Output of a DFT surrogate for known or invented materials

Pnnm PtGe2 (110)/C2/c ZrMo2O8 (20-1) contact
functional: ML-r2SCAN+rVV10 with HSE06 band edges
remark: this method failed a lab check
electron barrier height: 0.4 eV

Lu15BiO16Se8 in Cm, #8, diffusion of interstitial lutetium, ion charge: -1, path: the easiest
functional: ML-r2SCAN on a learned potential's paths
migration barrier: 2.1 eV

Zn(0001) on Ca-ended CaZrO3(010) (orthorhombic perovskite structure)
functional: ML-r2SCAN+rVV10 with HSE06 band edges
electron barrier height: 1.9 eV

PtCr2O6 in Pnnm, #58
functional: ML-r2SCAN+U
plasma energy: 0.9 eV

Cu2Mn(AsO4)2 in P-1, #2
functional: ML-r2SCAN+U
compression modulus: 81 GPa

BaLu gate electrode on a-Al2O3
functional: ML-r²SCAN
remark: a learned potential made the glass; this method failed a lab check
WF_eff: 3.2 eV

ZrSi on AlGaN2(0001)
functional: ML-r²SCAN
γ_int: 0.9 J/m²

Pnma Sb2S3 (100) on a P-1 In4Sn3O12 (001) substrate
functional: ML-r2SCAN+rVV10
remark: this method failed a lab check
W_sep: 0.7 J/m²